* RuPtGa$_{2}$ (#164): ML-r2SCAN meta-GGA B$_{0}$ 196 GPa